Sc₂AsN in P6/mmm, neutral N vacancy, N-rich conditions; ML-r2SCAN; formation energy E_f: 4.2 eV
ScTa₄C₄ in C2/m, neutral C vacancy, C-rich conditions; ML-r2SCAN; formation energy E_f: 2.0 eV
strontium peroxide in I4/mmm, neutral Sr vacancy, Sr-rich conditions; ML-r2SCAN; formation energy E_f: 7.5 eV
Li2MnSc2O5 in C2/m, neutral O vacancy, O-rich; ML-r2SCAN+U; formation energy E_f: 6.7 eV